Neural-network predictions for real and hypothetical materials.

compound	symmetry	system	theory	tensile surface stress averaged over directions [N/m]
B2 Cu1 La2 Rh5 Ti4(110) slab	P4/mbm, No. 127	-	ML-DFT (r2SCAN)	2.0
Ga1 O6 Sb3(121) slab	P2_1/c, No. 14	-	ML-DFT (r2SCAN)	0.1
Ag1 O10 P2 V2(11-1) slab	P2_1/c, No. 14	-	ML-r2SCAN+U	0.7
La2CuSbS6	P21/c	(010) surface	ML-DFT (r2SCAN)	0.2
Bi1 Ca1 N1(100) slab	F-43m, No. 216	-	ML-r2SCAN+rVV10	0.7
Ba1 Br2(101) slab	Pnma, No. 62	-	ML-r2SCAN+rVV10	0.4
Co1 Mn1 Rh2(100) slab	P4/mmm, No. 123	-	ML-DFT (r2SCAN)	1.5
V2Al5Ga5	Cmcm	(001) surface	ML-DFT (r2SCAN)	1.6
Ca4ZnO5	C2/m	(201) surface	ML-DFT (r2SCAN)	1.5
Fe1 Mo1 P1(001) slab	Pnma, No. 62	-	ML-DFT (r2SCAN)	2.0
Ag2 Nb1 O6 Ru1(310) slab	C2, No. 5	-	ML-DFT (r2SCAN)	0.2
In3 Pt8(001) slab	P-1, No. 2	-	ML-DFT (r2SCAN)	2.6